Estimated by a model fitted to DFT

{"formula": "Fm-3m Rh(110) on Pm-3m TiRu(111)", "xc": "surrogate r2SCAN+rVV10", "interface separation energy [J/m2]": 5.8}